{"formula": "C6H4F2N2O", "sg": "C2/c", "xc": "ML-r2SCAN+rVV10 shifted to the HSE06 gap", "double refraction at long wavelengths": 0.44}
{"formula": "magnesium gallium sulfide (MgGa2S4)", "sg": "I-4", "xc": "ML-r2SCAN+rVV10 shifted to the HSE06 gap", "double refraction at long wavelengths": 0.0161}